# ML estimates for materials that may not exist (not calculations)

Crystal & Space group & Method & Largest harvesting figure [GPa] \\
\hline
monoclinic C$_{13}$H$_{13}$ClN$_2$O$_3$ & P2$_1$ & ML-r2SCAN meta-GGA & 0.31 \\